Estimates from a network trained on simulations for materials that may not exist (not first-principles results):

When the MnCo(0001) surface [#187] is calculated with ML-RPBE, the adsorption energy of C by RPBE is 1.73 eV.

When the In₂Sb₂S(011̄8) surface [#166] is calculated with ML-RPBE, the adsorption energy of CO by RPBE is -0.06 eV.

We ran ML-r2SCAN on the Au₂Pd₆LuNaB₂(011̄2) surface [#160] and found that its adsorption energy of Cl by r2SCAN is -2.08 eV.

When the (101) surface of Ti3VSb8 [P422] is calculated with an ML model of the study of adsorption in HSE06 (starting from r2SCAN's structures), the adsorption energy of CO by HSE06 is -1.34 eV.

When the Hf₂PNSe(011̄1) surface [#164] is calculated with ML-RPBE, the adsorption energy of H by RPBE is 0.19 eV.

We ran ML-r2SCAN on the (102) surface of Zr3In [P4/mmm] and found that its adsorption energy of OH by r2SCAN is -2.58 eV.

When the Ag₅As₈Se₂S₅(110) surface [#15] is calculated with ML-RPBE, the adsorption energy of H by RPBE is -0.04 eV.

We ran an ML model of the study of adsorption in HSE06+D4 (starting from r2SCAN's structures) on the In₃Pt₂(011̄1) surface [#164] and found that its adsorption energy of O by HSE06+D4 is 1.30 eV.

When the Co₆Nb₂Ta₃Li₄O₁₀(301) surface [#139] is calculated with ML-r2SCAN, the adsorption energy of O by r2SCAN is -1.92 eV.

When the PbNi₂Ho₂(010) surface [#65] is calculated with an ML model of the study of adsorption in HSE06 (starting from r2SCAN+rVV10's structures), the adsorption energy of S by HSE06 is -2.79 eV.

We ran ML-r2SCAN on the Ni₃Pm(101̄0) surface [#194] and found that its adsorption energy of NH3 by r2SCAN is -0.90 eV.

When the GaFe₂Zr₂(112) surface [#71] is calculated with ML-r2SCAN, the adsorption energy of H by r2SCAN is -1.02 eV.

We ran ML-RPBE on the AgCaSe₂(112) surface [#123] and found that its adsorption energy of N by RPBE is 2.20 eV.

When the PdZr₅(010) surface [#65] is calculated with an ML model of the study of adsorption in HSE06+D4 (starting from r2SCAN's structures), the adsorption energy of H by HSE06+D4 is -1.20 eV.

We ran an ML model of the study of adsorption in HSE06 (starting from r2SCAN's structures) on the Al₂SiTe(110) surface [#122] and found that its adsorption energy of S by HSE06 is -0.91 eV.

When the CoAsP(010) surface [#31] is calculated with ML-RPBE, the adsorption energy of COOH by RPBE is -0.29 eV.

We ran an ML model of the study of adsorption in HSE06 (starting from r2SCAN's structures) on the Sn₃CoZr₃(310) surface [#12] and found that its adsorption energy of O by HSE06 is -2.30 eV.

When the Sn₂Nb₂₁Zr₁₇Y₇N₂(100) surface [#129] is calculated with ML-RPBE, the adsorption energy of OH by RPBE is -2.16 eV.

We ran ML-r2SCAN on the (001) surface of Mg2Ti3Nb4Al5V6 [P4mm] and found that its adsorption energy of NH3 by r2SCAN is -0.71 eV.

We ran an ML model of the study of adsorption in HSE06+D4 (starting from r2SCAN+rVV10's structures) on the Zn₄Ru₃Ni₉Zr₇KGeAs₁₅(001) surface [#25] and found that its adsorption energy of S by HSE06+D4 is -0.46 eV.

When the AlRuLa₂(112̄0) surface [#185] is calculated with ML-RPBE, the adsorption energy of S by RPBE is -2.92 eV.

We ran an ML model of the study of adsorption in HSE06 (starting from r2SCAN's structures) on the HfCdO₃(100) surface [#11] and found that its adsorption energy of CO by HSE06 is -0.09 eV.

We ran ML-RPBE on the Pd₂SrGe₃(100) surface [#63] and found that its adsorption energy of O by RPBE is -0.45 eV.

We ran ML-RPBE on the AlRu₃Sc₄(0001) surface [#166] and found that its adsorption energy of O by RPBE is -2.16 eV.